# Surrogate-model predictions for real and hypothetical materials (not calculations)

- Ni5Ga3 contact on Si(111), with interfacial Se: ML-r2SCAN γ_int 0.2 J/m^2
- triclinic Mn11GaGe11O33(BO3) (P1, no. 1): ML-r2SCAN hole mass 16 m₀
- monoclinic TlLu7Zr8O16(O2)8 (Cm, no. 8): ML-HSE06 estimated E_gap 4.2 eV
- W5Si3 contact on Si(001): ML-r2SCAN γ_int 1.5 J/m^2
- GaN with an Al0.9Sc0.1O1.5 overlayer: ML-r2SCAN with hybrid band edges (remark: a learned potential made the glass; this method failed a lab check) electron barrier from GaN into Al0.9Sc0.1O1.5 2.5 eV
- In(101)–CaWO4(112) interface: ML-r2SCAN+rVV10 with HSE06 band edges n-type Schottky barrier 1.1 eV
- P-3m1 Nd2O2Se(01-11) on R-3m PdCoO2(01-12): ML-r2SCAN+rVV10 (remark: this method failed a lab check) W_sep 1.2 J/m^2
- melt-quenched amorphous Mo91B9 (at.%, density 2.456 g/cm³): ML-r2SCAN+rVV10 (remark: a learned potential made the glass) formation energy 0.4 eV per atom
- glassy Ag38Ge23Te15S24 (at.%): ML-r2SCAN with HSE06's shift (remark: a learned potential made the glass; this method failed a lab check) estimated Tauc gap 0.8 eV
- rhombohedral RbSmSe2 (R-3m, no. 166): ML-r2SCAN+rVV10 hole mass 0.7 m₀
- Ba2As3 (Immm), As migration by the interstitial mechanism, path: the easiest: ML-r2SCAN+rVV10 on a learned potential's paths migration energy barrier 0.4 eV
- NaLuS2(0001) grown on CuInSe2(110), fit 2: ML-r2SCAN+rVV10 with HSE06 band edges hole barrier from NaLuS2 into CuInSe2 0.5 eV